Machine-learning estimates for known or invented materials (not calculations).

| compound | symmetry | functional | predicted E_gap [eV] |
|---|---|---|---|
| LaY3B24 | Cmmm | ML-DFT (r2SCAN) | 0.00 |
| Eu2SBrF | R3m | ML-DFT (r2SCAN) | 0.26 |
| Pd5InAl4 | P4/mmm | ML-DFT (r2SCAN) | 0.00 |
| SnHf6Si2 | P-62c | ML-DFT (r2SCAN) | 0.00 |
| CdMg2O3 | Imm2 | ML-r2SCAN+rVV10 | 2.11 |
| Cu9Li4Te2 | P-3 | ML-DFT (r2SCAN) | 0.00 |
| W6PtCu2Zn3Nb6 | P4mm | ML-DFT (r2SCAN) | 0.00 |
| C26H32Zn2N6O12 | P-1 | ML-r2SCAN+rVV10 | 3.22 |
| Zr2VO6 | P-62m | ML-DFT-PBEsol | 0.00 |
| Bi2Ag2O3 | P2 | ML-r2SCAN+rVV10 | 0.00 |
| IrCo2ZnCa2 | P-3m1 | ML-DFT (r2SCAN) | 0.00 |
| Ca4Sr6Na5 | P-43m | ML-DFT-PBEsol | 0.00 |